# Approximate values from a learned model

compound  space group  functional  estimated energy band gap [eV]
tetragonal AlLi₃As₂  I-42d, #122  ML-G0W0 with spin-orbit coupling  2.32
GeHg6Zn8Te20  P1  ML-HSE06 hybrid DFT  0.99